Calculated results with some random noise added

Crystal & Space group & Case & Theory & Remark & Result \\
\hline
CoSi2 & Fm-3m & vacancy-mediated Al diffusion, fluorite-type, on Co's site, paired with a vacancy of Co & approximate r2SCAN & - & migration energy (in all three dimensions) 2.97 eV \\
monoclinic HfO2 & - & Y at a site normally held by Hf and the F-on-O substitution side by side & approximate HSE06 & - & pair binding energy at total charge +1 0.64 eV \\
β-Ga2O3 & - & Ti_Ga substitutional defect paired with the Ca_Ga substitutional defect at nearest-neighbour distance & approximate HSE06 & - & binding energy when E_F lies at the host's own trapped hole's level 0.22 eV \\
Cu2O & Pn-3m & nearest-neighbour pair of an extra H atom between lattice sites and the Mg-on-Cu substitution & approximate HSE06 & the host may rearrange around Mg_Cu–H_i(+1); the host may rearrange around Mg_Cu–H_i(0) & transition level for +1/0 relative to the VBM 0.18 eV \\